Machine-learning estimates, not calculations

1T'-MoTe2(001) deposited on tetragonal ZnSnP2(110) / ML-estimated r2SCAN+rVV10 (remark: this method failed a lab check: work of separation) / work per unit area to separate the interface into two free surfaces 0.27 J/m²
cubic FeNi3(110) deposited on trigonal Sm2O2S(0001) / ML-estimated r2SCAN+rVV10 (remark: this method failed a lab check: work of separation) / work per unit area to separate the interface into two free surfaces 2.15 J/m²
tetragonal W2B(211) deposited on rock-salt ThP(100) / ML-estimated r2SCAN+rVV10 / work per unit area to separate the interface into two free surfaces 3.04 J/m²
cubic PrN(100) deposited on orthorhombic Ba2ZnBi2(010) / ML-estimated r2SCAN+rVV10 / work per unit area to separate the interface into two free surfaces 0.65 J/m²
L21 Co2FeAl(100) deposited on cubic CoGa(111) / ML-estimated r2SCAN+rVV10 / work per unit area to separate the interface into two free surfaces 3.9 J/m²
hexagonal Ti2InN(10-10) deposited on cubic SnTe(100) / ML-estimated r2SCAN+rVV10 (remark: this method failed a lab check: work of separation) / work per unit area to separate the interface into two free surfaces 0.75 J/m²
Y(0001) in contact with scheelite-structured PbWO4(001) / ML-estimated r2SCAN+rVV10 (remark: this method failed a lab check: a work of adhesion's change between two substrates) / reversible work per unit area to separate the interface into two free surfaces 2.09 J/m²
F-43m ScAuSn(110) on P42/mnm MgH2(110) / ML-estimated r2SCAN+rVV10 / work per unit area to separate the interface into two free surfaces 1.26 J/m²